Machine-learning estimates, not calculations

Calculations on a nearest-neighbor pair of interstitial F and interstitial Cr in rutile TiO2 with ML-HSE06 (remark: shallow levels aren't counted) yield a transition level above valence band (+1/0) of 2.37 eV. Calculations on the As_O substitutional defect and the O monovacancy on neighbouring sites in cubic CeO2 with estimated HSE06 (remark: shallow levels aren't counted) yield a +1/-1 level, VBM-referenced of 3.18 eV. Calculations on a B_Al substitution next to a Cl_i interstitial in wurtzite AlN with ML-predicted HSE06 yield an association energy for B_Al(0) + Cl_i(0) → B_Al–Cl_i(0) of 1.39 eV. With estimated HSE06, we obtain for N on O's site next to Sc on Al's site in rhombohedral LaAlO3 (remark: shallow levels aren't counted) a ε(+5/+4) above the valence band maximum of 0.18 eV. Calculations on Li at a site normally held by Zr directly beside a single Ta atom replacing Hf in HfZrO4 (space group Pc) (an ordered alloy) with ML-estimated HSE06 yield a complex binding energy with E_F at the conduction band's bottom of -1.08 eV. Calculations on Cl substituting for O immediately neighbouring an empty N lattice site in orthorhombic Si2N2O with ML-predicted HSE06 yield a binding energy (positive if they attract) (between neutral defects) of 3.35 eV. With estimated HSE06, we obtain for the nearest-neighbour configuration of one As atom in place of a host O atom and a single I atom replacing O in ferroelectric orthorhombic HfO2 a binding energy (attraction positive) for As_O(-1) + I_O(-1) → As_O–I_O(-2) of 0.57 eV. Calculations on Sr at a Mg site next to an extra, interstitial F atom in rock-salt MgO with ML-predicted HSE06 (remark: shallow levels aren't counted) yield a transition level above valence band (0/-1) of 1.24 eV. With ML-estimated HSE06, we obtain for a nearest-neighbor pair of P on the N site and a Mo_Ga substitution in hexagonal GaN a binding energy associated with Mo_Ga(+3) + P_N(0) → Mo_Ga–P_N(+3) of 0.26 eV. Calculations on F substituting for S paired with a Re atom occupying a Mo site in 2H-MoS2 (space group P63/mmc) with estimated HSE06 yield a binding energy (positive if they attract) (F_S(0) + Re_Mo(+1) → F_S–Re_Mo(+1)) of -0.08 eV. With ML-estimated HSE06, we obtain for the Re_W-Cu_i pair in 2H-WS2 (space group P63/mmc) an association energy for Re_W(0) + Cu_i(0) → Re_W–Cu_i(0) of 0.66 eV. With estimated HSE06, we obtain for the C_Ga-N_i complex in zinc-blende GaP (space group F-43m) a stabilization energy of the pair in C_Ga(0) + N_i(-1) → C_Ga–N_i(-1) of 1.53 eV. Calculations on K on Si's site next to interstitial C in low quartz (SiO2) with ML-estimated HSE06 yield a binding energy (positive if they attract) (Fermi level at the valence band's top) of 1.94 eV. Calculations on the complex formed by Si-site vanadium and C-site Pt in 4H-SiC (space group P63mc) with ML-estimated DFT-HSE06 yield a pair binding energy ((Pt_C–vanadium_Si)′′ from Pt_C′ + vanadium_Si′, isolated defects minus complex) of 0.88 eV. Calculations on a nearest-neighbor pair of a Hf vacancy and S on the O site in zircon-type HfSiO4 with estimated HSE06 (remark: shallow levels aren't counted) yield a transition level above valence band (0/-2) of 2.56 eV. With ML-predicted HSE06, we obtain for a single H interstitial next to the Ti_C substitutional defect in C (space group Fd-3m) a Fermi-level-dependent binding energy at the valence band's top of 1.05 eV.